| compound | theory | density [g/cm³] |
|---|---|---|
| amorphous Si75La18Ti7 oxide | an ML model of a learned potential | 2.99 |
| amorphous silicon yttrium lanthanum aluminum oxide (Si₀.₄₈Y₀.₂La₀.₂Al₀.₁₂O₁.₇₄) | an ML model of a learned potential | 3.87 |
| amorphous As69S24Se7 | an ML model of a learned potential | 3.90 |
| amorphous silicon tantalum aluminum oxide (Si₀.₄₈Ta₀.₂₈Al₀.₂₄O₂.₀₂) | an ML model of a learned potential | 3.69 |